Surrogate-model predictions

hexagonal Ti₂AlN(0001)/cubic YbIn(110) stack
functional: surrogate r2SCAN+rVV10
work of separation per unit area: 3.17 J m-2